{"compound": "Fm-3m CaF2(110) on Cc Cu2GeSe3(010)", "method": "ML-r2SCAN+rVV10", "remark": "this method failed a lab check", "work of separation per unit area [J/m²]": 0.7}
{"compound": "Fm-3m Xe(110) on I-43d Th3P4(100)", "method": "ML-r2SCAN+rVV10", "remark": "this method failed a lab check", "work of separation per unit area [J/m²]": 0.2}
{"compound": "Imm2 Cu2GeTe3(101) on P4mm BaTiO3(110)", "method": "ML-r2SCAN+rVV10", "remark": "this method failed a lab check", "work of separation per unit area [J/m²]": 0.8}
{"compound": "Fm-3m ZrO2(111) on C2/c SnNb2O6(100)", "method": "ML-r2SCAN+rVV10", "remark": "this method failed a lab check", "work of separation per unit area [J/m²]": 0.4}